At the ML-DFT-r2SCAN level, Rh4Ba3Ge4 (space group I-43m) shows a density of states at the Fermi level of 0.48 per eV per atom.
At the ML-DFT-r2SCAN level, Pd4Mg3Nb (space group P-62c) shows a reflectance trough wavelength of 445 nm.
At the ML-DFT-r2SCAN level, MnAg2Mg (space group P4/mmm) shows a spectral reflectance R(λ) at 650 nm of 71 %.
At the ML-DFT-r2SCAN level, Mo2W5V4 (space group C2/m) shows a CIE L* of 80.
At the ML-DFT-r2SCAN level, Ba4Ac2Ti2PbO12 (space group P-1) (at 300 K) shows a heat-capacity-weighted anharmonic phonon linewidth as a percentage of frequency of 6.1.
At the ML-DFT-r2SCAN level, ThMnYSe4 (space group Imma) shows a Debye temperature (ΘD) of 204 K.
According to ML-DFT-r2SCAN, HfRhPd2 (space group P4/mmm) has a mean imaginary part of the interband dielectric function from 800 to 2500 nm of 17.
According to ML-DFT-r2SCAN, olivine-type Mg2GeS4 has an energy of the next conduction band above the lowest one of 0.1 eV.